Estimated by a model fitted to DFT

* film of orthorhombic Cu<sub>3</sub>Al(001) on cubic C(111): ML-predicted r2SCAN+rVV10 (remark: this method failed a lab check: work of separation) ideal work of separation 4.37 J/m^2
* film of orthorhombic BaSiO<sub>3</sub>(001) on orthorhombic MgB<sub>4</sub>(001): ML-predicted r2SCAN+rVV10 ideal work of separation 1.41 J/m^2
* Fm-3m Pt(100) on Pnma NdScO3(100): ML-predicted r2SCAN+rVV10 (remark: this method failed a lab check: work of separation) ideal work of separation 2.09 J/m^2
* film of cubic ZrB<sub>12</sub>(111) on monoclinic Ga<sub>4</sub>GeO<sub>8</sub>(20-1): ML-predicted r2SCAN+rVV10 (remark: this method failed a lab check: work of separation) ideal work of separation 1.25 J/m^2
* film of trigonal SnSe<sub>2</sub>(0001) on tetragonal CaZnF<sub>4</sub>(112): ML-predicted r2SCAN+rVV10 ideal work of separation 0.3 J/m^2
* film of cubic V(111) on orthorhombic Fe<sub>3</sub>Al<sub>2</sub>Si<sub>4</sub>(001): ML-predicted r2SCAN+rVV10 ideal work of separation 5.14 J/m^2
* Al(001) on Pb-terminated tetragonal perovskite-type PbTiO<sub>3</sub>(100): ML-predicted r2SCAN+rVV10 (remark: this method failed a lab check: a work of adhesion's change between two substrates) ideal work of separation 0.68 J/m^2
* film of cubic MgSe<sub>2</sub>(110) on cubic ScAuSn(110): ML-predicted r2SCAN+rVV10 ideal work of separation 1.92 J/m^2